Values estimated by a neural network.

VB<sub>2</sub> on Si(111) by ML-r²SCAN with HSE06 band edges (remark: this method failed a lab check) => electron barrier height 0.56 eV
PdSn<sub>3</sub> on BeTe(001) by ML-r²SCAN with HSE06 band edges (remark: this method failed a lab check) => electron barrier height 1.78 eV
Y<sub>2</sub>C on 4H-SiC(0001) by ML-r²SCAN with HSE06 band edges (remark: this method failed a lab check) => electron barrier height 1.44 eV
RuSb on AlGaAs<sub>2</sub>(001) by ML-r²SCAN with HSE06 band edges (remark: this method failed a lab check) => electron barrier height 1.06 eV
HfGa<sub>2</sub> on Si(111) by ML-r²SCAN with HSE06 band edges (remark: this method failed a lab check) => electron barrier height 0.35 eV
NiAs<sub>2</sub> on GaN(000-1) by ML-r²SCAN with HSE06 band edges (remark: this method failed a lab check) => electron barrier height 1.42 eV
AlP(110) contacted by ErH2 by ML-r²SCAN with HSE06 band edges (remark: this method failed a lab check; 4f levels left out) => electron barrier height 0.44 eV
TaPt3 on SiGe(110) by ML-r²SCAN with HSE06 band edges (remark: this method failed a lab check) => electron barrier height 0.75 eV